Surrogate-model predictions for materials that may not exist (not first-principles results):

Sr₃Tb₆Ta₆Pb₄O₃₅ (P2₁/c) by ML-r²SCAN => effective hole mass 4 m_e
Ba₂MgNpO₆ (Fm-3m) by ML-r²SCAN => effective hole mass 14 m_e
Li₆Ca₂SnS₆ (R-3) by ML-r²SCAN => effective hole mass 2.6 m_e
BrH (P2₁/c) by ML-r2SCAN+rVV10 => effective hole mass 2.0 m_e
Cs₂Al₃PbS₆ (Fmmm) by ML-r2SCAN+rVV10 => effective hole mass 4 m_e
C21H14N2Se3 (Pbcn) by ML-r2SCAN+rVV10 => effective hole mass 5 m_e
AlMo₃O₆ (C2/m) by ML-r²SCAN => effective hole mass 5 m_e
ZnCu₄SnO₈ (P2/c) by ML-r²SCAN => effective hole mass 5 m_e
RbHB₂As₂O₉ (P2₁/c) by ML-r²SCAN => effective hole mass 18 m_e
NaBa₂AcS₄ (P2/m) by ML-r2SCAN+rVV10 => effective hole mass 1.5 m_e
NaAu(SeO₄)₂ (C2/m) by ML-r²SCAN => effective hole mass 4 m_e
Al₃InGa₂Co₃O₁₂ (P-1) by ML-r2SCAN+U => effective hole mass 8 m_e
BaSr₂Sb₂ (P-3m1) by ML-r2SCAN+rVV10 => effective hole mass 1.0 m_e
CuZn₆AlTe₂S₆ (Cm) by ML-r²SCAN => effective hole mass 0.9 m_e
RbScCaF₆ (C2/m) by ML-r2SCAN+U => effective hole mass 20 m_e
MnFe₂GaO₆ (P-1) by ML-r2SCAN+U => effective hole mass 6 m_e
Ho₂MgPtO₆ (P2₁/c) by ML-r²SCAN => effective hole mass 2.4 m_e
PbZnSb2O7 (Ama2) by ML-r²SCAN => effective hole mass 2.7 m_e
Cs2TlMoF6 (Fm-3m) by ML-r2SCAN+U => effective hole mass 15 m_e
SrGa2Si2O8 (P-3) by ML-r²SCAN => effective hole mass 11 m_e
C₁₀H₉FBr₃ (P-1) by ML-r2SCAN+rVV10 => effective hole mass 5 m_e
C20H28N4NiO14 (P-1) by ML-r2SCAN+rVV10 => effective hole mass 13 m_e
Rb2TeI4Cl2 (C2/m) by ML-r2SCAN+rVV10 => effective hole mass 1.1 m_e
Fr₂TcBr₆ (Fm-3m) by ML-r2SCAN+rVV10 => effective hole mass 3.1 m_e